The following values are all machine-learning estimates of the named functional's results, rather than calculations or measurements. Some random noise has been added.

As for interstitial Mo trapped at a single C vacancy in SiC (P63mc), the binding energy (drop in energy from two distant neutral defects to one neutral pair) with ML-estimated HSE06 comes out at about 4.5 eV.
When a defect pair in cuprite Cu2O with the Ru-on-Cu substitution next to a single N atom replacing O is treated with ML-estimated HSE06, the defect binding energy (pair and separate parts all uncharged, positive means bound) is about 1.7 eV.
Density functional theory with ML-estimated HSE06 puts the complex binding energy (sum of the two neutral formation energies minus that of the neutral pair) for Be occupying one W site in the first coordination shell of the V_W defect in monolayer WSe2 at 1.23 eV.
For the nearest-neighbour configuration of the O adatom and a single Ni adatom in monolayer MoS2 (remark: all defects neutral), the defect-defect binding energy expected from ML-estimated HSE06 is 0.9 eV.
